Machine-learning estimates, not calculations

ML-r2SCAN+rVV10 gives P63/mmc Lu(10-11) on P6/mmm LaZn5(0001) a work of separation of 2.94 J m⁻².
ML-r2SCAN+rVV10 gives P-4m2 AlInP2(100) [zincblende (110)] on F-43m BP(110) a work of separation of 1.86 J m⁻².
ML-r2SCAN+rVV10 gives Cmcm BaPd(010) on P21/c Pt5Se4(001) a work of separation of 1.49 J m⁻².
ML-r2SCAN+rVV10 predicts that wurtz-stannite Cu₂ZnSiS₄(010) deposited on trigonal MgI₂(0001) has a work of separation of 0.24 J m⁻².
ML-r2SCAN+rVV10 gives fcc Ni(111) deposited on rock-salt KH(100) (remark: this method failed a lab check: work of separation) a work of separation of 0.79 J m⁻².
ML-r2SCAN+rVV10 gives cubic YPd₃(100) deposited on rock-salt NaI(100) (remark: this method failed a lab check: work of separation) a work of separation of 0.81 J m⁻².
ML-r2SCAN+rVV10 gives cubic HfN(100) deposited on L12 NbRh₃(110) a work of separation of 3.46 J m⁻².
ML-r2SCAN+rVV10 gives L12 ThRh₃(111) deposited on hexagonal Ta₅N₆(0001) a work of separation of 3.18 J m⁻².
ML-r2SCAN+rVV10 predicts that hexagonal Cd(10-11) deposited on orthorhombic KAuO₂(010) (remark: this method failed a lab check: work of separation) has a work of separation of 0.28 J m⁻².
ML-r2SCAN+rVV10 gives β-PbF₂(111) deposited on hexagonal CdSe(0001)B a work of separation of 0.59 J m⁻².
ML-r2SCAN+rVV10 predicts that cubic CuI(100) deposited on orthorhombic PbZrO₃(001) has a work of separation of 0.69 J m⁻².
ML-r2SCAN+rVV10 predicts that hexagonal TiSe(10-10) deposited on AlB2-type ThNi₂(0001) has a work of separation of 2.57 J m⁻².
ML-r2SCAN+rVV10 predicts that TaN(11-20) [P-6m2] deposited on β′-NbRu(101) has a work of separation of 4.18 J m⁻².
ML-r2SCAN+rVV10 gives Cmcm Zr3AlN(001) on Cmcm YGe(111) a work of separation of 2.36 J m⁻².
ML-r2SCAN+rVV10 gives CsCl-type HoHg(111) deposited on hexagonal NbB₂(10-11) a work of separation of 2.62 J m⁻².
ML-r2SCAN+rVV10 predicts that Im-3m W(111) on P41212 TeO2(110) (remark: this method failed a lab check: work of separation) has a work of separation of 3.02 J m⁻².
ML-r2SCAN+rVV10 predicts that trigonal Se(10-10) deposited on wurtzite CuI(10-10) has a work of separation of 0.26 J m⁻².
ML-r2SCAN+rVV10 predicts that Pnma Cr3C2(001) on Cmcm ScGe(111) has a work of separation of 3.41 J m⁻².
ML-r2SCAN+rVV10 gives cubic LaCd(110) deposited on L12 VIr₃(100) a work of separation of 3.75 J m⁻².
ML-r2SCAN+rVV10 predicts that hexagonal MoS₂(0001) deposited on orthorhombic InVO₄(010) has a work of separation of 0.35 J m⁻².
ML-r2SCAN+rVV10 predicts that tetragonal MoO₂(100) deposited on PuBr3-type DyCl₃(010) (remark: this method failed a lab check: work of separation) has a work of separation of 0.25 J m⁻².
ML-r2SCAN+rVV10 predicts that tetragonal CoSn₂(101) deposited on chalcopyrite CaGeN₂(110) (remark: this method failed a lab check: work of separation) has a work of separation of 1.12 J m⁻².
ML-r2SCAN+rVV10 predicts that I4/mmm ZrH2(112) on P-3m1 Ti2O(01-11) has a work of separation of 2.15 J m⁻².
ML-r2SCAN+rVV10 predicts that B2 TbMg(100) deposited on hexagonal NiSb(10-11) has a work of separation of 3.25 J m⁻².
ML-r2SCAN+rVV10 gives Fm-3m VN(100) on I4/mcm W2B(211) a work of separation of 2.87 J m⁻².
ML-r2SCAN+rVV10 gives orthorhombic ZrSi(001) deposited on hcp Os(10-11) a work of separation of 4.98 J m⁻².
ML-r2SCAN+rVV10 predicts that Cmmm Ta5B6(010) on Fm-3m NaBr(100) (remark: this method failed a lab check: work of separation) has a work of separation of 0.37 J m⁻².
ML-r2SCAN+rVV10 gives orthorhombic ScAlN₂(110) [wurtzite (10-10)] deposited on tetragonal Ga₂AsP(100) [zincblende (110)] a work of separation of 1.21 J m⁻².
ML-r2SCAN+rVV10 gives hexagonal Hf₅Ge₃(10-10) deposited on monoclinic LaTaO₄(001) (remark: this method failed a lab check: work of separation) a work of separation of 2 J m⁻².
ML-r2SCAN+rVV10 predicts that V(110) in contact with CaMoO₄(112) (remark: this method failed a lab check: a work of adhesion's change between two substrates) has a work of separation of 2.24 J m⁻².
ML-r2SCAN+rVV10 predicts that Cd(0001) on AlF3(01−12) (rhombohedral trifluoride structure) (remark: this method failed a lab check: a work of adhesion's change between two substrates) has a work of separation of 0.26 J m⁻².
ML-r2SCAN+rVV10 gives P6/mmm AlB2(10-12) on Cmcm HfSi2(021) a work of separation of 1.99 J m⁻².